Surrogate-model predictions

surrogate HSE06 run on wurtzite GaN, nearest-neighbour configuration of F at an interstitial site and one N atom in place of a host Ga atom finished: energy gain upon N_Ga(0) + F_i(-1) → N_Ga–F_i(-1) = 1.13 eV
ML-predicted HSE06 run on zincite (ZnO), complex of I at an O site and a Ni_i interstitial finished: reaction energy gain for I_O(+1) + Ni_i(+2) → I_O–Ni_i(+3) = -0.93 eV
estimated HSE06 run on 4H-SiC, Ti on Si's site next to Ti on Si's site finished: binding energy for E_F pinned at the conduction band's bottom = 0.15 eV
ML-predicted DFT-HSE06 run on diamond cubic elemental silicon, substitutional Ga adjacent to vanadium at an interstitial site finished: binding energy (positive if they attract) (Ga_Si(-1) + vanadium_i(+1) → Ga_Si–vanadium_i(0)) = 0.66 eV
ML-predicted hybrid DFT (HSE06) run on zinc-blende SiGe, pair made of the vanadium interstitial and a C-for-Si substitution, an ordered alloy finished: binding energy (positive if they attract) (C_Si(0) + vanadium_i(+1) → C_Si–vanadium_i(+1)) = 0.32 eV
surrogate HSE06 run on theta-Al2O3 [C2/m], Fe replacing an Al atom beside Ag at an Al site finished: stabilization energy of the pair in Ag_Al(0) + Fe_Al(+1) → Ag_Al–Fe_Al(+1) = 0.45 eV
estimated HSE06 run on bixbyite In2O3, single Li interstitial with O at an interstitial site as its nearest neighbour finished: association energy for Li_i(+1) + O_i(+1) → Li_i–O_i(+2) = -0.2 eV
surrogate HSE06 run on zircon, ZrSiO4, nearest-neighbor pair of substitutional Zn on the Zr sublattice and a Ge_Zr substitution finished: charge-conserving binding energy for Ge_Zr(0) + Zn_Zr(-1) → Ge_Zr–Zn_Zr(-1) = 0.28 eV